Estimates for ideal, clean interfaces

K(110) on ZnAl2O4(001) (spinel structure) / estimated r2SCAN+rVV10 (remark: this method failed a lab check: a work of adhesion's change between two substrates) / work of separation W_sep 0.87 J m⁻²
KH (110) covered by CaMg₂Sb₂ (0001) / estimated r2SCAN+rVV10 / work of separation W_sep 0.82 J m⁻²
LaMg₃ (100) covered by Ti₃AlC₂ (0001) / estimated r2SCAN+rVV10 / work of separation W_sep 2.27 J m⁻²
CuGaSe₂ (103) covered by Pt₂Si (112) / estimated r2SCAN+rVV10 (remark: this method failed a lab check: work of separation) / work of separation W_sep 1.44 J m⁻²
BaMg₂P₂ (0001) covered by PdAs₂ (111) / estimated r2SCAN+rVV10 (remark: this method failed a lab check: work of separation) / work of separation W_sep 1.7 J m⁻²
Ni₂Si (100) covered by Al (100) / estimated r2SCAN+rVV10 / work of separation W_sep 3.58 J m⁻²
IrGe₄ (101̄1) covered by TaMoN (001) / estimated r2SCAN+rVV10 / work of separation W_sep 1.7 J m⁻²
NbAs (001) covered by K (110) / estimated r2SCAN+rVV10 / work of separation W_sep 0.9 J m⁻²
Bi₂OS₂ (001) covered by LiBr (110) / estimated r2SCAN+rVV10 / work of separation W_sep 0.28 J m⁻²
P6/mmm ScB2(0001) on I41/a CaMoO4(101) / estimated r2SCAN+rVV10 (remark: this method failed a lab check: work of separation) / work of separation W_sep 2.76 J m⁻²
Pm-3m YPd3(111) on I-42d SiO2(101) / estimated r2SCAN+rVV10 (remark: this method failed a lab check: work of separation) / work of separation W_sep 2.43 J m⁻²
cubic La (100) covered by AuSn (101̄0) / estimated r2SCAN+rVV10 / work of separation W_sep 2.71 J m⁻²